Learned estimates of DFT results for real and hypothetical materials

[ML-HSE06] Ra₂Si₃O₈ in P2₁, no. 4: high-frequency dielectric constant ε_∞ = 2.65
[ML-r2SCAN] Fe₂W₂MoO₁₂ in Pbcn, no. 60: r2SCAN high-frequency relative permittivity = 3.69
[ML-HSE06] Ba₂Sr₃Cu₅O₁₀ in Pnma, no. 62: high-frequency dielectric constant ε_∞ = 4.69
[ML-HSE06] CaSnO₂S in P4mm, no. 99: high-frequency dielectric constant ε_∞ = 4.24
[ML-r2SCAN] Hf₇ZrSi₄N₁₆ in C2, no. 5: r2SCAN high-frequency relative permittivity = 7.19
[ML-r2SCANh] SiB₄O₈ in Pmn2₁, no. 31: high-frequency dielectric constant ε_∞ = 2.82
[ML-r2SCAN and r2SCAN+rVV10] LuHI₂ in P6₃/mmc, no. 194: high-frequency dielectric constant ε_∞ = 5.11
[ML-r2SCAN and r2SCAN+rVV10] Cs₂C₅Se₅·2H₂O in C2/c, no. 15: high-frequency dielectric constant ε_∞ = 3.83
[ML-HSE06] ordered Ga₀.₇₅Al₀.₂₅N in Pm, no. 6: high-frequency dielectric constant ε_∞ = 4.90
[ML-HSE06, on the structure from r2SCANh] Zn8Sn15GeO40 in Cm: high-frequency dielectric constant (HSE06) = 3.71
[ML-r2SCAN] PbMg15Se8S8 in C2: r2SCAN high-frequency relative permittivity = 4.42
[ML-HSE06] Rb₃₆N₂O₁₅F₁₂ in C2/m, no. 12: high-frequency dielectric constant ε_∞ = 2.44
[ML-r2SCAN] Ba₂LaSn₂TaO₈ in P4/mmm, no. 123: high-frequency dielectric constant ε_∞ = 5.77
[ML-r2SCAN] Na₆Li₁₁Mg₆Np₇S₃₀ in P1̄, no. 2: high-frequency dielectric constant ε_∞ = 5.81
[ML-r2SCAN] Ce₂N₂S in P3̄m1, no. 164: high-frequency dielectric constant ε_∞ = 10.9
[ML-r2SCAN] Cs₂Al₂Si₃O₁₀ in Fdd2, no. 43: high-frequency dielectric constant ε_∞ = 2.41
[ML-r2SCAN] Sr₃ScP₃ in R3c, no. 161: high-frequency dielectric constant ε_∞ = 7.78
[ML-r2SCAN and r2SCAN+rVV10] C₆H₉KO₈ in P2₁, no. 4: high-frequency dielectric constant ε_∞ = 2.38
[ML-r2SCANh] KCaBiF6 in Cmcm: high-frequency dielectric constant ε_∞ = 2.39
[ML-PBE0] Au₂RuO₅ in P1, no. 1: high-frequency dielectric constant ε_∞ = 6.94
[ML-r2SCAN] AgBSe₂ in Cc, no. 9: r2SCAN high-frequency relative permittivity = 6.36
[ML-r2SCAN] C₁₁H₁₆O₆ in P2₁, no. 4: r2SCAN high-frequency relative permittivity = 2.41
[ML-HSE06] Pb₂As₂S₆ in P2₁/c, no. 14: high-frequency dielectric constant ε_∞ = 7.57
[ML-r2SCANh] ZnGa₂SnAs₄ in I4̄2m, no. 121: high-frequency dielectric constant ε_∞ = 11.4
[ML-HSE06] Rb₆Ta₃BeF₂₀ in P1̄, no. 2: high-frequency dielectric constant ε_∞ = 2.10
[ML-r2SCAN] Mg4NbSi4Sb7O32 in Amm2: r2SCAN high-frequency relative permittivity = 3.68
[ML-r2SCAN and r2SCAN+rVV10] PdSeO3 in C2/m: high-frequency dielectric constant ε_∞ = 5.08
[ML-r2SCAN+U and HSE06] NiTi₈O₁₆ in P1̄, no. 2: high-frequency dielectric constant ε_∞ = 6.33
[ML-r2SCAN] K₃Li₃MoO₆ in P3, no. 143: high-frequency dielectric constant ε_∞ = 3.01
[ML-r2SCAN] BaZn4O5 in P3m1: r2SCAN high-frequency relative permittivity = 4.37
[ML-r2SCAN] NaCuPaS₃ in Cmcm, no. 63: r2SCAN high-frequency relative permittivity = 6.30
[ML-r2SCAN and r2SCAN+rVV10] Si4H4AgF4P2NbO in Cmce: high-frequency dielectric constant ε_∞ = 4.36